Neural-network predictions (not calculations).

Compound  Space group  Functional  Spin polarisation of current [%]
CaIr2Sb2  P4/nmm  ML-r2SCAN  12
Au$_{2}$Ir$_{2}$Ni$_{2}$Cu$_{3}$Ba$_{11}$  R3m  ML-r2SCAN  1
molybdenum hemicarbide (Mo$_{2}$C)  P2/c  ML-r2SCAN  -1
Au$_{2}$SnNiGa$_{4}$  I4/mmm  ML-r2SCAN  16
FeLaCa$_{2}$Ba  P4/mmm  ML-r2SCAN  1
Al$_{2}$Ni$_{3}$Ba  P6/mmm  ML-r2SCAN  7
Cu$_{7}$Cd$_{8}$BeMn$_{8}$As$_{16}$  R$\bar{3}$m  ML-r2SCAN  36
Ti3MnIr4  P4/mmm  ML-r2SCAN  5
Hf6MgNi  Pmc21  ML-r2SCAN  2
Co$_{2}$FeMgC  P4/mmm  ML-r2SCAN  17
Pt12AlV3  P4/mmm  ML-r2SCAN  9
Y6NiCu  Pmc21  ML-r2SCAN  4
Ti13Co8Ga9  P-3m1  ML-r2SCAN  10
Ir$_{3}$CoTi$_{4}$  P4/mmm  ML-r2SCAN  7
V$_{2}$NbTe  Ama2  ML-r2SCAN  1
Pt2NiPd5B2  P4/mbm  ML-r2SCAN  19
Ru$_{4}$Mn$_{3}$Ti  Pmmm  ML-r2SCAN  4
NiPd$_{2}$Co  P4mm  ML-r2SCAN  40
NpSe  R-3m  ML-r2SCAN+rVV10  1
Ru$_{4}$NiCo$_{3}$  I4/mmm  ML-r2SCAN  -9
In$_{2}$Rh$_{3}$Co  P$\bar{3}$m1  ML-r2SCAN  54
GaMo$_{2}$Ca$_{5}$  I4/mcm  ML-r2SCAN  -9
EuLiCs$_{2}$Br$_{6}$  Fm$\bar{3}$m  ML-r2SCAN+rVV10  97
ZnMnAsS4  Imma  ML-r2SCAN  79